Approximate values from a learned model for materials that may not exist (not calculations).

compound; theory; remark; static dielectric constant
amorphous Sn73Zn16Ge11 oxide; ML-DFT-r2SCAN; a learned potential made the glass; 14.1
amorphous Si67Al20Ca13 oxide; ML-DFT-r2SCAN; a learned potential made the glass; 5.54
amorphous lanthanum calcium boron oxynitride (La₀.₄₈Ca₀.₄₃B₀.₀₉O₀.₉₆₇N₀.₂₁₂); ML-DFT-r2SCAN; a learned potential made the glass; 21.2
a-Si₀.₇₇B₀.₁₈Al₀.₀₅O₁.₈₉; ML-DFT-r2SCAN; a learned potential made the glass; 3.77
amorphous Ag51Al46K3 oxide; ML-DFT-r2SCAN; a learned potential made the glass; 11.5
a-Zr₀.₄₇Al₀.₃₃Ga₀.₁₄Hf₀.₀₆O₁.₇₆; ML-DFT-r2SCAN; a learned potential made the glass; 16.8
amorphous Ti64Al26Ge10 oxide; ML-DFT-r2SCAN; a learned potential made the glass; 19.8
a-In₀.₄Te₀.₃₂As₀.₂₁Ta₀.₀₇; ML-DFT-r2SCAN; a learned potential made the glass; 26.5